Estimated by a model fitted to DFT

| Compound | Space group | Case | Theory | Remark | Result |
|---|---|---|---|---|---|
| β-Ga2O3 | - | single Mn interstitial and the Ca-on-Ga substitution side by side | ML-predicted HSE06 | - | binding energy (Fermi level at the conduction band's bottom) 0.23 eV |
| hexagonal La2O3 | P-3m1 | C on O's site next to Ca on La's site | ML-HSE06 | - | binding energy for C_O(+4) + Ca_La(-1) → C_O–Ca_La(+3) 1.22 eV |
| bixbyite In2O3 | - | Al_In substitutional defect and the C_In substitutional defect on neighbouring sites | ML-estimated HSE06 | - | fixed-charge binding energy (q = +1) 0.4 eV |
| monoclinic ZrO2 | - | Zn_Zr-Cl_i pair | estimated HSE06 | shallow levels aren't counted | ε(+2/+1) − E_V 0.33 eV |
| GaAs | F-43m | diffusing S interstitials, q = +1, zinc-blende | surrogate r2SCAN | - | migration barrier 0.97 eV |
| 2H-MoS2 | P63/mmc | Ca at a site normally held by Mo with interstitial Ni as its nearest neighbour | ML-predicted HSE06 | - | energy gain upon Ca_Mo(-1) + Ni_i(+1) → Ca_Mo–Ni_i(0) 1.06 eV |
| wurtzite GaN | P63mc | single Li atom replacing Ga directly beside Y at a site normally held by Ga | ML-HSE06 | - | binding energy (positive if they attract) (Li_Ga(+1) + Y_Ga(0) → Li_Ga–Y_Ga(+1)) 0.41 eV |
| HfZrO4 | Pc | nearest-neighbor pair of a V_Zr vacancy and a Zn atom occupying a Zr site, an ordered alloy | ML-predicted HSE06 | - | energy lowering upon pairing, Zn_Zr(-2) + v_Zr(-2) → Zn_Zr–v_Zr(-4) 0.11 eV |
| monoclinic HfO2 | - | extra Cr atom between lattice sites as a nearest neighbour of Zr on the Hf sublattice | surrogate HSE06 | shallow levels aren't counted | +4/+3 thermodynamic level below the CBM 4.58 eV |
| rutile TiO2 | - | V_O defect adjacent to substitutional W on the Ti site | ML-estimated HSE06 | - | binding energy (positive if they attract) (W_Ti(0) + v_O(+1) → W_Ti–v_O(+1)) 0.33 eV |
| β-Si3N4 | - | first-neighbour pair formed by the Fe_Si substitutional defect and the P-on-Si substitution | ML-HSE06 | - | neutral complex dissociation energy 4.41 eV |
| bixbyite Y2O3 | - | P on O's site next to a vacancy of Y | ML-predicted HSE06 | shallow levels aren't counted | thermodynamic charge transition level (+4/+2) from the valence band 2.3 eV |